Output of a DFT surrogate for real and hypothetical materials.

Within ML-r²SCAN+rVV10 with HSE06 band edges, a substitutional Pr impurity at the Pb site in PbS (lead sulphide) in Fm3̄m (remark: further charges may be stable; 4f levels left out) is found to have a (0/+) level relative to the valence band maximum of 0.8 eV.